Zn3Te2Se [Cc], substitutional As impurity at the Se site
functional: ML-r2SCAN+rVV10 with HSE06 band edges
remark: further charges may be stable
transition level ε(0/−) measured from the VBM: 0.14 eV

Nb2Se9 [P-1], interstitial H
functional: ML-HSE06
remark: further charges may be stable
transition level ε(0/−) measured from the VBM: 0.62 eV

TbPO4 [I4_1/amd], substitutional N impurity at the O site
functional: ML-r2SCAN with HSE06 band edges
remark: further charges may be stable; 4f levels left out
transition level ε(0/−) measured from the VBM: 2.90 eV

YSiTe3 [P-31m], Si vacancy
functional: ML-HSE06
remark: further charges may be stable
transition level ε(0/−) measured from the VBM: 0.95 eV

Cu2GeTe3 [Cc], antisite Ge on the Te sublattice
functional: ML-HSE06
remark: further charges may be stable
transition level ε(0/−) measured from the VBM: 0.08 eV

BaSm2PtO5 [P4/mbm], substitutional Fe impurity at the Sm site
functional: ML-HSE06
remark: further charges may be stable; 4f levels left out
transition level ε(0/−) measured from the VBM: 1.33 eV

Li7V5S12 [P-1], native Li interstitial
functional: ML-r2SCAN+rVV10 with HSE06 band edges
remark: further charges may be stable
transition level ε(0/−) measured from the VBM: 1.48 eV

ZnGa2Te4 [I-4], substitutional Au impurity at the Zn site
functional: ML-DD-RSH-CAM
remark: further charges may be stable
transition level ε(0/−) measured from the VBM: 0.43 eV

Ag3TaSe4 [P-43m], Mo on Ta's site
functional: ML-DD-RSH-CAM
remark: further charges may be stable
transition level ε(0/−) measured from the VBM: 1.96 eV

GeS2 [I-42d], C on Ge's site
functional: ML-r2SCAN with HSE06 band edges
remark: further charges may be stable
transition level ε(0/−) measured from the VBM: 2.77 eV

GaAl2Si2As3 [P63mc], Mo on As's site
functional: ML-r2SCAN with HSE06 band edges
remark: further charges may be stable
transition level ε(0/−) measured from the VBM: 0.85 eV

K3LaO3 [Imma], substitutional Sr impurity at the K site
functional: ML-DD-RSH-CAM
remark: further charges may be stable
transition level ε(0/−) measured from the VBM: 5.32 eV

YGa3N4 [Cm], Mg on Ga's site
functional: ML-HSE06
remark: further charges may be stable
transition level ε(0/−) measured from the VBM: 0.56 eV

GaAlS3 [Cc], missing S atom
functional: ML-HSE06
remark: further charges may be stable
transition level ε(0/−) measured from the VBM: 2.85 eV

LuNbO4 [P2/c], substitutional W impurity at the Nb site
functional: ML-r2SCAN with HSE06 band edges
remark: further charges may be stable
transition level ε(0/−) measured from the VBM: 4.53 eV

BeSnAs2 [I-42d], substitutional In impurity at the Sn site
functional: ML-HSE06
remark: further charges may be stable
transition level ε(0/−) measured from the VBM: 0.03 eV

ordered CuAlTe0.5Se1.5 [C2], substitutional Ga impurity at the Al site
functional: ML-HSE06
remark: further charges may be stable
transition level ε(0/−) measured from the VBM: 2.03 eV

wurtz-stannite Cu2ZnSiS4, antisite Zn on the Si sublattice
functional: ML-r2SCAN with HSE06 band edges
remark: further charges may be stable
transition level ε(0/−) measured from the VBM: 0.24 eV

AuCuCdSiTe4 [I-4], missing Cd atom
functional: ML-r2SCAN+rVV10 with HSE06 band edges
remark: further charges may be stable
transition level ε(0/−) measured from the VBM: 0.03 eV

Ba2P2O7 [Amm2], substitutional Cl impurity at the O site
functional: ML-HSE06
remark: further charges may be stable
transition level ε(0/−) measured from the VBM: 4.00 eV

Cd2ZnSe2S [Cmc2_1], substitutional N impurity at the S site
functional: ML-r2SCAN+rVV10 with HSE06 band edges
remark: further charges may be stable
transition level ε(0/−) measured from the VBM: 0.25 eV

RbScCr2O8 [C2/m], missing Cr atom
functional: ML-HSE06
remark: further charges may be stable
transition level ε(0/−) measured from the VBM: 3.32 eV

CsSmSiS4 [P2_12_12_1], substitutional Al impurity at the Si site
functional: ML-r2SCAN+rVV10 with HSE06 band edges
remark: further charges may be stable; 4f levels left out
transition level ε(0/−) measured from the VBM: 0.99 eV

AgZn2InTe4 [I-42m], substitutional N impurity at the Te site
functional: ML-r2SCAN+rVV10 with HSE06 band edges
remark: further charges may be stable
transition level ε(0/−) measured from the VBM: 0.02 eV